Estimates, from a fitted model

For each compound: ML-estimated volume per atom V₀ [Å³]; ML-estimated thermal conductivity [W/(m K)]; ML-estimated maximum zone-centre phonon frequency [cm⁻¹]
Rb2ZrAg2Te4 (C222) | 34.1 0.45 220
Cl2 O8 Zn1 (P-3m1) | 13.21 2.0 1212
Ag2 Ge1 Mg1 S4 | 22.1 0.66 409
Cs4 Hf3 O14 | 18.01 1.5 875
Al1 Dy1 Ni1 | 18.17 15 305
CuF4NbP2 | 15.22 1.7 633
thallium iron trichloride (TlFeCl3) | 24.8 0.75 290
C3 Li1 Mn1 N3 O1 | 14.80 3.8 2094
CsTa0.02Nb0.98F6 | 18.21 1.1 690
Ga2 Ge3 Na2 | 22.7 1.9 286
Co2VO(SO4)2 | 11.81 2.2 1229
SrCdBi4Pb2Se10 | 28.2 0.51 172
BaTiP | 26.0 2.7 333
Ni4 O9 Ta2 | 10.49 4.9 809
Er1 In5 Ir1 (P4/mmm) | 22.4 42 193
H1 O1 Sc1 | 10.28 9 1268